Output of a DFT surrogate for known or invented materials:

| compound | symmetry | theory | remark | predicted band gap [eV] |
|---|---|---|---|---|
| Ca8PtC4 | R-3m | ML-r²SCAN+rVV10 | - | 0.00 |
| Li2Al2TiSi3O12 | I-4 | ML-r²SCAN | - | 4.37 |
| AsPOF6 | P212121 | ML-r²SCAN+rVV10 | - | 5.74 |
| NbNi12Sb3 | P4/mmm | ML-r²SCAN | - | 0.00 |
| Rb3Ag2VBr9 | P-3m1 | ML-r²SCAN+U+rVV10 | - | 0.00 |
| Er4WN4 | I4/m | ML-LDA | 4f levels left out | 0.00 |
| DyHg2 | P6/mmm | ML-r²SCAN | 4f levels left out | 0.00 |
| HfPd2Ag2 | Cmmm | ML-r²SCAN | - | 0.00 |
| Nb7VO20 | Cmc2_1 | ML-r²SCAN+rVV10 | - | 2.31 |
| La5Al2Si3 | P6_3/m | ML-r²SCAN | - | 0.00 |
| SrPtCu2 | Pmmn | ML-r²SCAN | - | 0.00 |
| Ba3ZnO4 | Cmcm | ML-r²SCAN | - | 2.68 |
| Pd8Ga2O | P-6 | ML-r²SCAN | - | 0.00 |
| Ta4GeSi7 | P6_222 | ML-r²SCAN | - | 0.00 |
| K2RbNbTe4 | P-6m2 | ML-r²SCAN+rVV10 | - | 0.75 |
| SrY3As3 | P3m1 | ML-r²SCAN | - | 0.00 |